Predictions of a model fitted to DFT for real and hypothetical materials (not simulated directly).

When monoclinic Sr8InH2Pd2Rh3 (31-1) (C2/m, No. 12) is calculated with ML-DFT-PBEsol, the work function is 2.72 eV.

We ran ML-RPBE on orthorhombic Mg6Mn4Ga4Pt2Rh (001) (Pnma, No. 62) and found that its adsorption energy of H by RPBE is -0.24 eV.

When the monolayer Bi2Te3/Ta(110) interface is calculated with ML-r2SCAN+rVV10, the unrelaxed work of separation is 3.82 J/m².

When a ScPt/β-Ga2O3(001) stack is calculated with ML-r2SCAN with HSE06 band edges (remark: this method failed a lab check), the electron barrier is -0.08 eV.

When Im-3m Na(110) on P4/mmm MnPt(110) is calculated with ML-r2SCAN+rVV10 (remark: this method failed a lab check), the work of separation is 1.59 J/m².

When Pt on the In site in β-In2S3 is calculated with ML-r2SCAN with HSE06 band edges (remark: further charges may be stable), the transition level above valence band (0/-1) is 1.43 eV.

When trigonal CaMgAlCN (01-11) (P3m1, No. 156) is calculated with ML-DFT-r2SCAN, the surface energy is 1.23 J/m².

We ran ML-r2SCAN+rVV10 on amorphous Ta84Co16 oxide (remark: a learned potential made the glass) and found that its Young's modulus is 93 GPa.